Formula & Symmetry & System & Functional & Remark & Result \\
\hline
Sc$_2$NiRh$_5$B$_2$ & P4/mbm & - & ML-DFT-r2SCAN & - & shear modulus 93 GPa \\
BaBH$_{26}$C$_{16}$N$_2$O$_8$ & P1 & neutral $\mathrm{V_{O}}$ center, O-rich & ML-DFT-r2SCAN & - & formation energy 3.20 eV \\
Hf$_3$Zn$_2$HgAs$_3$N$_3$ & P2$_1$ & - & ML-DFT-r2SCAN & - & hole mass 0.39 m_e \\
C$_6$H$_4$ClIO & Cmm2 & - & ML-PBEsol+U & - & static dielectric constant 4.14 \\
amorphous Ba$_2$Lu$_2$O$_5$ on a 4H-SiC substrate & - & - & ML-r²SCAN with hybrid band edges & a learned potential made the glass; this method failed a lab check & electron barrier -0.16 eV \\
Cd0.625Mg0.375S0.5Se0.5/In0.75Ga0.25As on ZnTe(001) & - & - & ML-HSE06 + SOC & this method failed a lab check & hole barrier from the first layer into the second -1.29 eV \\
PdRh2 & P-3m1 & - & ML-DFT-r2SCAN & - & bulk modulus 243 GPa \\
I-42d ZnGeP2(110) on Fm-3m BaF2(110) & - & - & ML-r²SCAN+rVV10 with HSE06 band edges & - & valence offset (film less substrate) 5.08 eV \\
NaCd$_2$InS$_4$ & I$\bar{4}$2m & - & ML-DD-RSH-CAM with spin-orbit coupling & - & estimated band gap 3.27 eV \\
CaZn3O4 & Cm & La on Ca's site, in the growth that favours it most & ML-r²SCAN with HSE06 band edges & further charges may be stable & formation energy with Fermi level in mid gap -0.69 eV \\
Nb$_2$Sc$_3$Rh$_2$ & C2/m & - & ML-DFT-r2SCAN & - & shear modulus 44.0 GPa \\
a-Hf$_{24.6}$B$_{10.5}$O$_{64.9}$ & - & - & ML-r²SCAN+rVV10 & a learned potential made the glass & formation energy -3.41 eV/atom \\
AgSnAsTe$_3$ & P2$_1$/m & $\mathrm{O_{As}}$ center & ML-DFT-HSE06 & further charges may be stable & transition level above valence band (0/-1) 0.01 eV \\
Ni8SiTe2 & C2/m & - & ML-DFT-r2SCAN & - & plasma frequency 3.24 eV \\
Sc$_2$GeTe$_4$ & R$\bar{3}$m & - & ML-DFT-r2SCAN & - & shear modulus 15.4 GPa \\
Ra$_6$Ti$_2$AlGa$_3$Ge$_6$O$_{28}$ & I$\bar{4}$m2 & (001) face & ML-DFT-r2SCAN & - & ionization energy 4.80 eV \\